| crystal | symmetry | case | theory | IP [eV] |
|---|---|---|---|---|
| FrMnP | P4/nmm, no. 129 | (111) slab, from the bulk band edges | ML-HSE06 | 2.9 |
| Zn2GaO2N | Cmc21, no. 36 | (110) slab, from the bulk band edges | ML-r²SCAN | 6.1 |
| C10H12O3 | P-1, no. 2 | (100) slab, from the bulk band edges | ML-HSE06 | 6.0 |
| Zn3I4S | P21/c | (001) surface, from the bulk band edges | ML-r2SCAN+rVV10 | 6.3 |
| ZrO2 | Pca21 | (100) surface, from the bulk band edges | ML-r²SCAN | 7.8 |
| H24C27SN6O7 | P-1 | (11-3) surface, from the bulk band edges | ML-HSE06 | 6.0 |
| Ba6La2Al4O15 | Cmc21, no. 36 | (100) slab, from the bulk band edges | ML-r2SCAN+rVV10 | 4.6 |
| Ca2VBiO6 | P21/c, no. 14 | (10-1) slab, from the bulk band edges | ML-r2SCAN+U | 5.4 |
| Ba2Cr3O9 | P21, no. 4 | (10-1) slab, from the bulk band edges | ML-HSE06 | 6.7 |
| BaCo2O3 | I41/amd, no. 141 | (001) slab, from the bulk band edges | ML-r²SCAN | 3.0 |
| TlVF3 | P63mc | (10-10) surface, from the bulk band edges | ML-HSE06 | 4.0 |
| La2Ga2SnO7 | P-1, no. 2 | (011) slab, from the bulk band edges | ML-HSE06 | 5.6 |
| IrAs3O9 | P-1 | (01-1) surface, from the bulk band edges | ML-r²SCAN | 6.8 |
| B26P3 | P-1, no. 2 | (1-10) slab, from the bulk band edges | ML-r²SCAN | 5.9 |
| RbAgZrTe3 | P21/m, no. 11 | (10-1) slab, from the bulk band edges | ML-r2SCAN+rVV10 | 2.7 |
| Ca2Ga2GeO7 | P21, no. 4 | (100) slab, from the bulk band edges | ML-HSE06 | 6.5 |